ML estimates for real and hypothetical materials (not first-principles results)

When Ba<sub>2</sub>Sr<sub>2</sub>TiIn<sub>3</sub>Se<sub>5</sub>S<sub>5</sub> [P1] (for T = 300 K) is calculated with ML-r²SCAN+rVV10, the heat-capacity-weighted anharmonic phonon linewidth as a percentage of frequency is 3.1. We ran ML-HSE06 hybrid DFT on NdPa<sub>2</sub>O<sub>6</sub> [Immm] (remark: 4f moments left out) and found that its magnetization M is 0.03 μB/atom. When LiNiAlO<sub>4</sub> [P4<sub>1</sub>22] is calculated with ML-r²SCAN+U, the m<sub>e</sub>* along c is 3 m0. We ran ML-r2SCAN meta-GGA on BaSrBiTaO6 [R3] and found that its electronic polarizability volume is 21 Å³ per formula unit.